Neural-network predictions for known or invented materials (not first-principles results).

Compound, Space group, Case, Functional, Result
Zr12Pd2C6O, P2/m, (11-5) surface, ML-RPBE, E_ads(N) from RPBE -2.65 eV
Mn2CeB6, "Fm-3m, No. 225", (111) slab, ML-r²SCAN, r²SCAN adsorption energy of Cl -2.00 eV
Bi2PdBa2, "C2/m, No. 12", (20-1) slab, ML-RPBE, E_ads(H) from RPBE 0.17 eV
BiPb, "C2/m, No. 12", (20-1) slab, ML-RPBE, E_ads(O) from RPBE 1.06 eV
PbBi3In24ScLa3, "R3m, No. 160", (01-15) slab, ML-r²SCAN, r²SCAN adsorption energy of O -1.14 eV
Th3CaN4, "Cmmm, No. 65", (010) slab, ML-r²SCAN, r²SCAN adsorption energy of O -2.08 eV
PtCdNd2O6, "P21/c, No. 14", (011) slab, an ML model of the study of adsorption in HSE06+D4 (starting from r2SCAN's structures), E_ads(H) from HSE06+D4 -0.93 eV
IrCo3, "Pnma, No. 62", (001) slab, ML-RPBE, E_ads(C) from RPBE 1.74 eV
HgIn2Na2GeTe5, "I-42m, No. 121", (001) slab, ML-RPBE, E_ads(H) from RPBE 0.82 eV
MoMg2P2, "P4/mbm, No. 127", (001) slab, ML-r²SCAN, r²SCAN adsorption energy of O -1.07 eV
Ir9Sn3Ni4Fe12Al4, "P21, No. 4", (111) slab, ML-RPBE, RPBE-calculated adsorption energy E_ads for OH -0.55 eV
Ga2MgC2, "P-3m1, No. 164", (0001) slab, an ML model of the study of adsorption in HSE06+D4 (starting from r2SCAN's structures), adsorption energy E_ads of CO calculated using HSE06 with the D4 dispersion correction -0.91 eV
GeP2, "Pa-3, No. 205", (111) slab, ML-RPBE, E_ads(O) from RPBE 0.37 eV
BaRh2P2, I4/mmm, (211) surface, ML-RPBE, E_ads(H) from RPBE -0.04 eV
Mn34Zn2Si4Pd17C12, P21/m, (20-1) surface, ML-r²SCAN, r²SCAN adsorption energy of F -1.25 eV
RhMgGe2, "Pmc21, No. 26", (110) slab, an ML model of the study of adsorption in HSE06+D4 (starting from r2SCAN's structures), adsorption energy E_ads of CO calculated using HSE06 with the D4 dispersion correction -1.24 eV